compound  symmetry  case  functional  result
LiSrTcO5  C2/c  -  ML-r2SCAN meta-GGA  effective hole mass 4 m0
AlTaCo₂Sb₂  Pmn2₁  -  ML-r2SCAN meta-GGA  effective hole mass 1.2 m0
PbUF6  Fm-3m  -  ML-r2SCAN+U  effective hole mass 19 m0
NaCaMnO₄  Cmcm  -  ML-r2SCAN+U+rVV10  average effective mass of holes 4 m0
Y₂MgSnO₆  R3  -  ML-r2SCAN+U  effective hole mass 4 m0
C₁₄H₁₄Br₄O₅  P-1  -  ML-r2SCAN meta-GGA  effective hole mass 8 m0
Ni₃Sn₂Mn(PO₄)₆  R3  -  ML-r2SCAN+U  effective hole mass 13 m0
BiCoInF6  P312  -  ML-r2SCAN meta-GGA  effective hole mass 2.5 m0
Cs₃SrAg₂(OCN)₇  I-42m  -  ML-r2SCAN meta-GGA  effective hole mass 8 m0
LiGa2AsSe2  Cmc21  -  ML-r2SCAN meta-GGA  effective hole mass 0.7 m0
Bi₂TiCl₈  C2/c  -  ML-r2SCAN+U+rVV10  effective hole mass 16 m0
MgBiInO5  P21/c  -  ML-r2SCAN+U  effective hole mass 6 m0
BaAg₆S₄  P2₁2₁2  -  ML-r2SCAN+rVV10  effective hole mass 1.0 m0
Zn₃GeZr₂O₉  P-3m1  -  ML-r2SCAN meta-GGA  effective hole mass 2.1 m0
NaMgBS₃  P4₂/m  -  ML-r2SCAN+rVV10  effective hole mass 1.6 m0
AgRh(SO₄)₂  C2/m  -  ML-r2SCAN meta-GGA  effective hole mass 3 m0
ordered Na₁.₅Li₁.₅YBi₂S₆  C2/m  -  ML-r2SCAN meta-GGA  effective hole mass 0.7 m0
Rb₃LaO₃  Imma  -  ML-r2SCAN meta-GGA  effective hole mass 2.8 m0
Li4AlIn4GaAg2Te12  I-42d  carriers: holes  ML-HSE06 with spin-orbit coupling where it matters, averaged at 300 K, over all directions  HSE06 mean hole effective mass m_h* 0.7 m0
Ba₂AmWO₆  C2/m  -  ML-r2SCAN+U  effective hole mass 3 m0
CuHf₁₅O₃₂  P1  -  ML-r2SCAN meta-GGA  effective hole mass 7 m0
BaSb₂Te₄  R-3m  -  ML-r2SCAN+rVV10  effective hole mass 0.4 m0
KAsTeO6  P312  -  ML-r2SCAN meta-GGA  effective hole mass 11 m0
Ga₄BPN₂O₇  Cc  -  ML-r2SCAN meta-GGA  effective hole mass 7 m0
RuCl₆F₂  P2₁/c  -  ML-r2SCAN+rVV10  effective hole mass 4 m0
Li3Cu2Al5S10  C2/m  -  ML-r2SCAN meta-GGA  effective hole mass 1.5 m0
La₂LuGa₄AlO₁₂  I4₁/acd  -  ML-r2SCAN meta-GGA  effective hole mass 4 m0
Na2Te2O5  C2/c  -  ML-r2SCAN meta-GGA  effective hole mass 2.0 m0
CdAsSe₂Cl  Pnma  -  ML-r2SCAN+rVV10, without spin-orbit coupling, averaged at 300 K, over all directions  average effective mass of holes 1.3 m0
Zr₂Ti₄V₆Mo₂SeO₃₆  P-1  -  ML-r2SCAN meta-GGA  effective hole mass 10 m0
Nd₃WO₆(BO₃)  P6₃  -  ML-r2SCAN meta-GGA  effective hole mass 5 m0
RbS  R-3m  -  ML-r2SCAN+rVV10  effective hole mass 3.0 m0